Properties predicted by machine learning for materials that may not exist (not simulated directly)

an amorphous SiO₂/HfO₂ stack with an oxide layer whose cations are 75% dysprosium and 25% polonium was studied in ML-r²SCAN (remark: a learned potential made the glass; this method failed a lab check; the HfO2 is largely crystalline), where its gate threshold voltage shift equals -0.68 V.
Within ML-HSE, AlIn₃CuHg₅Te₆Se₄ (No. 82) is found to have an estimated band gap of 0.0 eV.
Within ML-GGA-PBEsol, V₆Ge₅ (No. 151) is found to have a resistivity ρ at 300 K of 184 μΩ·cm.
Within ML-HSE06 + spin-orbit coupling, the junction between In₀.₆₂₅Ga₀.₃₇₅As₀.₅₆₂₅P₀.₄₃₇₅ and In₀.₅Al₀.₅As₀.₃₇₅P₀.₆₂₅ grown on In₀.₂₅Al₀.₇₅As(001) (remark: this method failed a lab check) is found to have a conduction band offset Ec(In₀.₅Al₀.₅As₀.₃₇₅P₀.₆₂₅) − Ec(In₀.₆₂₅Ga₀.₃₇₅As₀.₅₆₂₅P₀.₄₃₇₅) of 0.6 eV.
Within ML-r²SCAN+U+rVV10 and HSE06, LiY₄Tl₃Fe₄Cl₂₄ (No. 5) is found to have a low-frequency dielectric constant of 9.
Within ML-r²SCAN+rVV10 with HSE06 band edges, Fm-3m Na2S(110) on I-42d CuAlTe2(110) is found to have a valence band offset Ev(Na₂S) − Ev(CuAlTe₂) of -2.2 eV.
Within ML-r²SCAN, MgVPd₄ (No. 123) is found to have a plasma frequency ωp of 4.0 eV.
Interstitial Te (Teᵢ) diffusion in Bi₅Te₆ (No. 12) (path: the easiest) was studied in ML-r²SCAN+rVV10 on a learned potential's paths, where its migration barrier equals 0.3 eV.
The (100) face of Ba₂Ag(PO₄)₂ (No. 12) (from the bulk band edges) was studied in ML-HSE, where its IP equals 7.1 eV.
Within ML-r²SCAN+rVV10, Co(0001) on top of ZrC(110) (remark: this method failed a lab check) is found to have an ideal work of separation (W_sep) of 4.1 J/m^2.
monolayer MoSe2 on PtTe was studied in ML-r²SCAN+rVV10 with HSE06 band edges (remark: this method failed a lab check), where its n-type Schottky barrier equals 1.0 eV.
MgIn4Te7 (C2) was studied in ML-r²SCAN+rVV10, where its bulk modulus B equals 24 GPa.